formula & symmetry & case & functional & result \\
\hline
Bi & R3̄m & dilute Rh dopant & ML-r2SCAN+rVV10 & heat of solution from its element 1.18 eV \\
Tc dissolved in Co at 850 K & - & - & ML-r2SCAN meta-GGA & free energy of segregation to grain boundaries -0.24 eV \\